1. BaTi2O5(001) covered by CoAl(110): ML-r2SCAN+rVV10 with HSE06 band edges (remark: this method failed a lab check) electron barrier 1.3 eV
2. CdSn2Te3 (01-12) [P-3m1, No. 164]: ML-r2SCAN+rVV10 work function 4.3 eV
3. MnRu2Zn [P4/mmm, No. 123]: ML-r2SCAN estimated band gap 0.0 eV
4. YMn5Al7 (31-2) [Cm, No. 8]: ML-r2SCAN+rVV10 surface energy 1.7 J/m²
5. Cs2Ni(NbO3)4 (11-1) [P1, No. 1], from the bulk band edges: ML-r2SCAN+U ionization energy 6.3 eV
6. Ca9Bi6SeO2 (001) [Immm, No. 71]: ML-r2SCAN+rVV10 surface energy 0.6 J/m²
7. Zn3PtO5 [Pbam, No. 55], temp. 300 K: ML-r2SCAN isotopically pure lattice thermal conductivity 9 W/(m K)
8. Cs3ThF7 [Cm, No. 8]: ML-r2SCAN electronic permittivity by r2SCAN 2.2
9. strontium metaniobate (SrNb2O6) [Pnma, No. 62]: ML-r2SCAN electronic permittivity 4.7
10. a-Si–Al–B–O–N (22.5 at.% Si, 10.1 at.% Al, 4.9 at.% B, 52.5 at.% O and 10 at.% N): ML-r2SCAN+rVV10 (remark: a learned potential made the glass) Young's modulus 94 GPa
11. Cd4TeSeS2 [I-42m, No. 121], cadmium-site chromium: ML-r2SCAN+rVV10 with HSE06 band edges (remark: further charges may be stable) transition level above valence band (0/-1) 1.8 eV
12. Ca3Al2Si3O12 [Ia-3d], Co on Si's site: ML-r2SCAN with HSE06 band edges (remark: further charges may be stable) transition level above valence band (+1/0) 1.3 eV
13. Sc2GeSe4 [C2/m]: ML-HSE06 electronic permittivity 10
14. a-Ti–Ge–Al–Zr–O (16 at.% Ti, 10.9 at.% Ge, 4.1 at.% Al, 3.1 at.% Zr and 66 at.% O): ML-r2SCAN (remark: a learned potential made the glass) static dielectric constant 16
15. InGaP2(001)–PdZn interface: ML-r2SCAN interface energy 0.9 J/m²
16. Sn0.5625Ge0.4375/AlAs on GaAs(001): ML-HSE06 with spin–orbit coupling (remark: this method failed a lab check) electron barrier from the first layer into the second 0.2 eV
17. KBi(NO3)Cl3 [P21/c, No. 14]: ML-HSE06 estimated band gap 4.5 eV
18. Lu6Ti3N10 [C2/m, No. 12]: ML-r2SCAN estimated band gap 0.3 eV
19. NbSb3O7 (001) [P-1, No. 2]: ML-r2SCAN+rVV10 surface energy 0.4 J/m²
20. As2Te2Se [R-3m, No. 166], interstitial hydrogen: an ML model of the study of a defect (r2SCAN+rVV10, against HSE06's band edges) (remark: further charges may be stable) defect's formation energy in mid-gap, under the growth that favours it 1.5 eV
21. Al2GeO5 [Pnnm, No. 58]: ML-r2SCAN+U formation energy -2.8 eV per atom
22. SrCd3O4 [Pm-3m]: ML-r2SCAN+rVV10 formation energy -1.7 eV per atom
23. MgGaAlSiN4 [Pc, No. 7]: ML-HSE06 estimated band gap 5.0 eV
24. CaNbF7 (11-1) [P21/m, No. 11]: ML-r2SCAN+rVV10 ionization energy 9.8 eV